Machine-learning estimates for known or invented materials (not first-principles results).

hexagonal K3As (0001) covered by rhombohedral AlF3 (10-11) by ML-r2SCAN+rVV10 with HSE06 band edges => VBM of AlF3 relative to K3As -7.2 eV
Fm-3m NaBr(100) on P3121 Se(10-10) by ML-r2SCAN+rVV10 with HSE06 band edges => VBM of NaBr relative to Se -1.5 eV
columbite MgNb2O6 (010) covered by monoclinic InTaO4 (110) by ML-r2SCAN+rVV10 with HSE06 band edges => VBM of InTaO4 relative to MgNb2O6 0.2 eV
F-43m CdTe(110) on Fm-3m Ar(111) by ML-r2SCAN+rVV10 with HSE06 band edges => VBM of CdTe relative to Ar 5.4 eV
rhombohedral Sb2Te3 (0001) covered by tetragonal Ba2HfS4 (110) by ML-r2SCAN+rVV10 with HSE06 band edges => VBM of Ba2HfS4 relative to Sb2Te3 -1.2 eV
BeAs2 (100) (Pna21) covered by TiO2 (112) (I41/amd) by ML-r2SCAN+rVV10 with HSE06 band edges => VBM of TiO2 relative to BeAs2 -3.2 eV
tetragonal CuGaSe2 (110) covered by fluorite CaF2 (111) by ML-r2SCAN+rVV10 with HSE06 band edges => VBM of CaF2 relative to CuGaSe2 -5.2 eV
cubic BaZrO3 (100) covered by orthorhombic SnS (100) by ML-r2SCAN+rVV10 with HSE06 band edges => VBM of SnS relative to BaZrO3 2.4 eV